Neural-network predictions for materials that may not exist (not first-principles results)

Calculations on a film of PdCu3(110) on Bi2Se3O10(110) with ML-r2SCAN+rVV10 yield a minimum distance across the interface d_min of 1.95 angstrom.

With ML-r2SCAN+rVV10, we obtain for a film of Nd2O3(0001) on ZrC(100) a minimum distance across the interface d_min of 2.15 angstrom.

Calculations on a film of ThNi2(10-11) on ZnTe(110), coincidence cell 2 with ML-r2SCAN+rVV10 yield a minimum distance across the interface d_min of 2.41 angstrom.

With ML-r2SCAN+rVV10, we obtain for a film of HfN(100) on Na(111), coincidence cell 4 a minimum distance across the interface d_min of 2.58 angstrom.